Estimated by a model fitted to DFT

1. film of cubic Ir (100) on cubic BaZrO3 (110): ML-r2SCAN+rVV10 (remark: this method failed a lab check: work of separation) work of separation 1.86 J/m²
2. CoAl(110) on NbB(111) (CrB structure): ML-r2SCAN+rVV10 (remark: this method has passed no lab check, and failed one on pairs that react) work of separation 4.09 J/m²
3. film of cubic Al (100) on cubic Ag (110): ML-r2SCAN+rVV10 work of separation 2.03 J/m²
4. film of tetragonal CuAu (110) on cubic TbMg (110): ML-r2SCAN+rVV10 work of separation 2.86 J/m²
5. Bi (0001)–NaCl (001) interface: ML-r2SCAN+rVV10 (remark: this method failed a lab check: a work of adhesion's change between two substrates) work of separation 0.22 J/m²
6. film of rhombohedral Ni3C (10-14) on cubic TiIr3 (110): ML-r2SCAN+rVV10 work of separation 4.95 J/m²
7. La(001) on LiYF4(101) (scheelite structure): ML-r2SCAN+rVV10 (remark: this method failed a lab check: a work of adhesion's change between two substrates) work of separation 0.51 J/m²
8. film of cubic PrB6 (111) on cubic Ag (100): ML-r2SCAN+rVV10 work of separation 1.51 J/m²
9. film of cubic GaSb (110) on monoclinic PbTi3O7 (100): ML-r2SCAN+rVV10 work of separation 0.4 J/m²
10. film of rhombohedral Bi (01-12) on hexagonal Hf5Si3 (10-10): ML-r2SCAN+rVV10 work of separation 2.41 J/m²
11. film of cubic ZrC (100) on cubic MgIn2S4 (100): ML-r2SCAN+rVV10 (remark: this method failed a lab check: work of separation) work of separation 1.04 J/m²
12. P4/mmm BaNb7O9(001) on Fm-3m Au(100): ML-r2SCAN+rVV10 work of separation 1.49 J/m²
13. P63/mmc Ti3SiC2(0001) on I-42m Cu2WS4(001): ML-r2SCAN+rVV10 (remark: this method failed a lab check: work of separation) work of separation 2.71 J/m²
14. P6/mmm TiB2(10-11) on P-3m1 CaMg2Sb2(0001): ML-r2SCAN+rVV10 (remark: this method failed a lab check: work of separation) work of separation 1.45 J/m²
15. film of hexagonal HfB2 (10-11) on cubic BP (110): ML-r2SCAN+rVV10 (remark: this method failed a lab check: work of separation) work of separation 2.72 J/m²
16. film of tetragonal HgCdTe2 (001) [zincblende (100)] on tetragonal CuInS2 (110): ML-r2SCAN+rVV10 work of separation 0.33 J/m²
17. Pm-3m NbIr3(111) on P3221 SiO2(10-10): ML-r2SCAN+rVV10 (remark: this method failed a lab check: work of separation) work of separation 3.05 J/m²
18. film of tetragonal AgInSe2 (101) on cubic BaF2 (110): ML-r2SCAN+rVV10 work of separation 0.44 J/m²
19. film of cubic CoSi2 (110) on tetragonal Mo2B (101): ML-r2SCAN+rVV10 work of separation 4.29 J/m²
20. film of tetragonal TaRu (111) on tetragonal WSi2 (110): ML-r2SCAN+rVV10 work of separation 5.19 J/m²
21. film of TiSi2 (010) [Cmcm] on tetragonal W5Si3 (110): ML-r2SCAN+rVV10 work of separation 4.05 J/m²
22. film of tetragonal TiAl (110) on cubic Cu3NbSe4 (100): ML-r2SCAN+rVV10 (remark: this method failed a lab check: work of separation) work of separation 1.54 J/m²
23. P-4m2 InGaSb2(100) [zincblende (110)] on P21/m ZrSe3(001): ML-r2SCAN+rVV10 work of separation 0.25 J/m²
24. Co (0001)–Si-terminated V3Si (111) interface: ML-r2SCAN+rVV10 (remark: this method has passed no lab check, and failed one on pairs that react) work of separation 4.29 J/m²
25. film of tetragonal Co2B (110) on cubic Bi2Ir2O7 (111): ML-r2SCAN+rVV10 work of separation 3.12 J/m²
26. Rh (001)–TaN-terminated ε-TaN-structured TaN (11−21) interface: ML-r2SCAN+rVV10 (remark: this method has passed no lab check, and failed one on pairs that react) work of separation 4.33 J/m²
27. film of tetragonal MnPt (001) on cubic SrSe (100): ML-r2SCAN+rVV10 (remark: this method failed a lab check: work of separation) work of separation 1.12 J/m²
28. film of cubic ZrIr3 (100) on orthorhombic PdGe (101): ML-r2SCAN+rVV10 work of separation 3.99 J/m²
29. film of tetragonal HfO2 (101) on rhombohedral RbHoO2 (0001): ML-r2SCAN+rVV10 work of separation 0.34 J/m²
30. CuAu(101) on Pd2Si(0001) (Fe2P structure): ML-r2SCAN+rVV10 (remark: this method has passed no lab check, and failed one on pairs that react) work of separation 2.58 J/m²
31. film of monoclinic ZrTe3 (001) on cubic PdAs2 (100): ML-r2SCAN+rVV10 work of separation 0.62 J/m²
32. film of orthorhombic ZrGe2 (010) on cubic CaF2 (111): ML-r2SCAN+rVV10 (remark: this method failed a lab check: work of separation) work of separation 0.64 J/m²